Estimated by a model fitted to DFT

crystal	method	work of interfacial separation [J/m2]
ScB₁₂(100) with a Hf₃Te₂(001) overlayer	ML-predicted r2SCAN+rVV10	0.5